Machine-learning estimates, not calculations

Task: estimate the ML-r²SCAN+rVV10 result for Pnma CoB(001) on P-3m1 SrMg2As2(10-11) (remark: this method failed a lab check: work of separation).
Answer: separation work 1.6 J/m^2

Q: What does ML-r²SCAN+rVV10 give for RuAl(110) on Nb2O5(100) (B-type pentoxide structure) (remark: this method failed a lab check: a work of adhesion's change between two substrates)?
A: The ideal work of separation (W_sep) is 1.5 J/m^2.

Task: estimate the ML-r²SCAN+rVV10 result for Pm-3m SmRh(111) on I4/mmm TiAl3(101).
Answer: separation work 3.7 J/m^2

Q: What does ML-r²SCAN+rVV10 give for the TmTl (111)/BeO (0001)A interface (remark: this method failed a lab check: work of separation)?
A: The separation work is 2.3 J/m^2.

Task: estimate the ML-r²SCAN+rVV10 result for the Pd4Se (100)/Nb3Si2 (100) interface.
Answer: separation work 4.6 J/m^2

Q: What does ML-r²SCAN+rVV10 give for P2/c ZnWO4(110) on P63/mmc Al5C3N(0001)?
A: The separation work is 1.6 J/m^2.

Task: estimate the ML-r²SCAN+rVV10 result for R-3m Ti5Al2C3(0001) on Pm-3m RbHgF3(110) (remark: this method failed a lab check: work of separation).
Answer: separation work 4.8 J/m^2

Q: What does ML-r²SCAN+rVV10 give for P21 Te2O5(001) on P-31m SrSb2O6(11-20)?
A: The separation work is 1.5 J/m^2.

Task: estimate the ML-r²SCAN+rVV10 result for F-43m ScPdSb(110) on Fd-3m Ca2Nb2O7(110).
Answer: separation work 1 J/m^2

Q: What does ML-r²SCAN+rVV10 give for P4/mmm TiAlN2(001) [rock salt (100)] on R-3m Bi2GeTe4(0001) (remark: this method failed a lab check: work of separation)?
A: The separation work is 0.9 J/m^2.

Q: What does ML-r²SCAN+rVV10 give for the Ni3Si (100)/BaSrTi2O6 (110) [perovskite (100)] interface (remark: this method failed a lab check: work of separation)?
A: The separation work is 2.5 J/m^2.

Task: estimate the ML-r²SCAN+rVV10 result for the TaB2 (10-11)/BaZnO2 (10-10) interface (remark: this method failed a lab check: work of separation).
Answer: separation work 1.7 J/m^2

Q: What does ML-r²SCAN+rVV10 give for the SiS2 (010)/Ge (110) interface?
A: The separation work is 0.2 J/m^2.

Q: What does ML-r²SCAN+rVV10 give for the Au (100)/CuInSe2 (103) interface (remark: this method failed a lab check: work of separation)?
A: The separation work is 1.4 J/m^2.

Q: What does ML-r²SCAN+rVV10 give for the ZrMo2 (110)/MgF2 (100) interface (remark: this method failed a lab check: work of separation)?
A: The separation work is 1 J/m^2.

Task: estimate the ML-r²SCAN+rVV10 result for the LaRh2 (110)/Sc2S3 (001) interface (remark: this method failed a lab check: work of separation).
Answer: separation work 1.8 J/m^2

Task: estimate the ML-r²SCAN+rVV10 result for the Cu2SiS3 (010)/BaZrO3 (110) interface.
Answer: separation work 1.5 J/m^2

Task: estimate the ML-r²SCAN+rVV10 result for the Ti (10-11)/Zr (0001) interface.
Answer: separation work 3.9 J/m^2

Q: What does ML-r²SCAN+rVV10 give for Fm-3m Co(111) on P4/mmm NbRu(110)?
A: The separation work is 4.9 J/m^2.

Q: What does ML-r²SCAN+rVV10 give for the Cr2AlC (10-10)/LiPd (10-10) interface?
A: The separation work is 2.9 J/m^2.

Q: What does ML-r²SCAN+rVV10 give for the Ti4O5 (001)/Cu (100) interface?
A: The separation work is 1.9 J/m^2.

Task: estimate the ML-r²SCAN+rVV10 result for the KCl (110)/CdTe (100) interface.
Answer: separation work 0.4 J/m^2

Q: What does ML-r²SCAN+rVV10 give for P4/mmm MnPt(001) on Pm-3m HfIr3(111)?
A: The separation work is 4.7 J/m^2.

Task: estimate the ML-r²SCAN+rVV10 result for a Mo (110) coating on CoO-ended PtCoO2 (01−11) (delafossite structure) (remark: this method has passed no lab check, and failed one on pairs that react).
Answer: ideal work of separation (W_sep) 3.7 J/m^2